Values estimated by a neural network for possibly hypothetical materials (not simulated directly)

[an ML model of a learned potential] melt-quenched amorphous yttrium silicon strontium titanium oxide (Si/(Y+Si+Sr+Ti) = 0.23, Sr/(Y+Si+Sr+Ti) = 0.21, Ti/(Y+Si+Sr+Ti) = 0.11): density ρ = 4.31 g/cc
[ML-r2SCAN+U] trigonal Zr3Cr5P6O26 (space group P3m1): elastic shear modulus = 57 GPa